compound; functional; remark; density [g/cm³]
a-Zr₁₉Si₁₁.₈Pb₃.₈O₆₅.₄; ML-r²SCAN+rVV10; a learned potential made the glass; 4.7